Surrogate-model predictions for materials that may not exist (not first-principles results)

ML-DFT-PBEsol run on calcium nickel arsenide CaNi2As2 (I4/mmm) finished: electrical resistivity at 300 K = 23.2 uOhm cm
ML-DFT-r2SCAN run on Ga9Sn15GeIr2 (Pnma) finished: electrical resistivity at 300 K = 91 uOhm cm
ML-PBEsol + spin-orbit coupling run on LaPt5 intermetallic (P6/mmm) finished: electrical resistivity at 300 K = 27.2 uOhm cm
ML-PBEsol + spin-orbit coupling run on BaSn2Ga2 intermetallic (P4/nmm) finished: electrical resistivity at 300 K = 25.7 uOhm cm
ML-DFT-r2SCAN run on NdFe2In intermetallic (Pmma) finished: electrical resistivity at 300 K = 52 uOhm cm
ML-DFT-r2SCAN run on Ti2V intermetallic (C2/m) finished: electrical resistivity at 300 K = 108 uOhm cm
ML-DFT-PBEsol run on PtRh3Be5 intermetallic (I4mm) finished: electrical resistivity at 300 K = 5.3 uOhm cm
ML-DFT-PBEsol run on lanthanum niobium silver nitride La9NbAg2N4 (P3) finished: electrical resistivity at 300 K = 181 uOhm cm